Rough figures, taken from calculations and perturbed at random

[approximate HSE06] monoclinic ordered Hf0.5Zr0.5O2 in Pc, #7, complex of N incorporated on the O sublattice and Ta incorporated on the Hf sublattice, atomically ordered alloy (remark: some electrons of N_O–Ta_Hf(-4) may be the host's own; some electrons of N_O–Ta_Hf(-5) may be the host's own; N_O–Ta_Hf(-5) may not be converged): ε(4-/5-) − E_v = 6.12 eV
[approximate HSE06] baddeleyite-type HfO2, complex of Y incorporated on the Hf sublattice and Cu in an interstitial position: ε(0/2-) − E_v = 5.38 eV
[approximate HSE06] diamond cubic Si in Fd-3m, Se on Si's site: ε(+/0) − E_v = 0.54 eV